# Machine-learning estimates (not first-principles results)

ML-r²SCAN run on Pd7Sc3As4 (C2/m) finished: permittivity at 633 nm (ε1) = 4.3
ML-r²SCAN run on ZnRhNiTl (Immm) finished: permittivity at 633 nm (ε1) = -3.9
ML-r²SCAN run on Nb12IrPd3 (Pmmm) finished: permittivity at 633 nm (ε1) = -9.6
ML-r²SCAN run on Se2Ni2Al3 (C2/m) finished: permittivity at 633 nm (ε1) = 5.5